Wherever a method is named below, the value is a machine-learned estimate of what it would give, not a calculation or measurement. Some random noise has been added.

ML-predicted HSE06 puts the pair binding energy (energy of the isolated neutral defects minus that of the neutral pair) for substitutional Ti immediately neighbouring one Ag atom in an interstitial position in germanium at 1.9 eV.
Q: What is the ML-predicted HSE06 binding energy (separated minus paired, all defects neutral) for the 1NN complex of one Ag atom in place of a host Si atom with one Hf atom in an interstitial position in silicon? A: 2.3 eV.
Modelling the 1NN complex of an extra B atom between lattice sites with the Co_i defect in Ge (Fd-3m) with ML-predicted HSE06, one finds that the neutral binding energy (referenced to the two isolated neutral defects, positive if pairing is favoured) is 2.14 eV.
Turning to a complex of substitutional F and one Nb atom in an interstitial position at nearest-neighbour separation in silicon, the ML-predicted HSE06 neutral binding energy (referenced to the two isolated neutral defects, positive if pairing is favoured) amounts to 2.8 eV.
ML-predicted HSE06 predicts the binding energy (energy released when two neutral defects form a neutral pair) for an extra vanadium atom between lattice sites next to Cl on the Si sublattice in Si (Fd-3m) to be 2.1 eV.
Checked the ML-predicted HSE06 defect-pair binding energy (all species neutral, positive for attraction) for the first-neighbour pair formed by Ca substituting for Si and one Mg atom in place of a host Ge atom in SiGe, ordered as zinc blende (the real alloy is random) and got 2.5 eV.
Turning to Na at an interstitial site and one S atom in place of a host Ge atom in adjacent positions in the SiGe (F-43m) lattice, the ML-predicted HSE06 defect-pair binding energy (all species neutral, positive for attraction) amounts to 1.1 eV.
ML-predicted HSE06 | a single TeC3V defect in Si (remark: all defects neutral) | total cluster binding energy | 5.1 eV
What does ML-predicted HSE06 give for the defect-defect binding energy of a single Zn atom replacing Si immediately neighbouring a single Al interstitial in Si (Fd-3m) (remark: all defects neutral)? 2.29 eV.
Turning to a vacancy with one Si on neighbouring lattice sites in germanium with one Ta atom in an interstitial position attached, the ML-predicted HSE06 interstitial detachment energy (cost of moving the added interstitial far from the cluster, all species neutral) amounts to 3.8 eV.
For the Pt-on-Si substitution next to a single N interstitial in Si (Fd-3m), the ML-predicted HSE06 binding energy (energy released when two neutral defects form a neutral pair) is 1.23 eV.
This section concerns one Sc atom in place of a host Si atom as a nearest neighbour of Sc at a site normally held by Si in silicon, whose binding energy (drop in energy from two distant neutral defects to one neutral pair) in ML-predicted HSE06 is about 2.3 eV.
The ML-predicted HSE06 result for the incremental binding energy (separate cluster and interstitial minus the combined complex, all neutral) of the dopant-decorated vacancy SV in Ge with the O interstitial attached is 1.9 eV.
For the Ge4V cluster in Si with an interstitial N atom attached, the sequential binding energy (energy with which the preformed neutral cluster holds one further neutral interstitial) at the ML-predicted HSE06 level of theory is 3.14 eV.
Property: trapping energy (energy released when the neutral cluster binds one more neutral interstitial); system: S at an interstitial site trapped by the vacancy-centred Sn3V cluster in Si; ML-predicted HSE06 value: 3.7 eV.
Entry for the Sb-on-Si substitution as a nearest neighbour of the Mn interstitial in SiGe (F-43m): ML-predicted HSE06 defect binding energy (pair and separate parts all uncharged, positive means bound) = -0.1 eV.
Evaluating the complex binding energy (sum of the two neutral formation energies minus that of the neutral pair) for the first-neighbour pair formed by the Cr-on-Ge substitution and one Al atom in an interstitial position in SiGe with ML-predicted HSE06 gives 2.4 eV.
